Estimates for ideal, clean interfaces

crystal  method  remark  work of separation [J/m²]
TiN(100) (Fm-3m)/NbN(10-11) (P-6m2) stack  ML-predicted r2SCAN+rVV10  -  2.6
Sn(110) (I41/amd)/PbSe(110) (Fm-3m) stack  ML-predicted r2SCAN+rVV10  this method failed a lab check: work of separation  0.7
P63/m Ti3Se4(10-10) on P-3m1 Ta2C(01-11)  ML-predicted r2SCAN+rVV10  -  1.9
TaS2(0001) (P63/mmc)/ScSi(001) (Cmcm) stack  ML-predicted r2SCAN+rVV10  -  1.4
TaN(100) (Fm-3m)/InGaSb2(100) (P-4m2) [zincblende (110)] stack  ML-predicted r2SCAN+rVV10  this method failed a lab check: work of separation  1.1
NbSe3(001) (P21/m)/Pt(100) (Fm-3m) stack  ML-predicted r2SCAN+rVV10  -  2.1
LaTe(100) (Fm-3m)/ThIr5(0001) (P6/mmm) stack  ML-predicted r2SCAN+rVV10  -  3.2
Rh(100) (Fm-3m)/VNi3(001) (I4/mmm) stack  ML-predicted r2SCAN+rVV10  -  5.7
MoB2(01-12) (R-3m)/V(110) (Im-3m) stack  ML-predicted r2SCAN+rVV10  -  5.5
Ir(110) (Fm-3m)/Sr4P2O(001) (I4/mmm) stack  ML-predicted r2SCAN+rVV10  this method failed a lab check: work of separation  2.3
Pnma Pd3B(010) on R-3m AgScO2(0001)  ML-predicted r2SCAN+rVV10  this method failed a lab check: work of separation  2.5
ZrCoBi(110) (F-43m)/Si(110) (Fd-3m) stack  ML-predicted r2SCAN+rVV10  -  2.4
NbGe2(0001) (P6222)/LiI(100) (Fm-3m) stack  ML-predicted r2SCAN+rVV10  this method failed a lab check: work of separation  0.8
TiS2(0001) (P-3m1)/CaSb2O6(11-20) (P-31m) stack  ML-predicted r2SCAN+rVV10  -  0.3
Mo3Ga(110) (Pm-3n)/PtGe2(010) (Pnnm) stack  ML-predicted r2SCAN+rVV10  -  3.5
VIr3(100) (Pm-3m)/GeSe(001) (Pnma) stack  ML-predicted r2SCAN+rVV10  this method failed a lab check: work of separation  3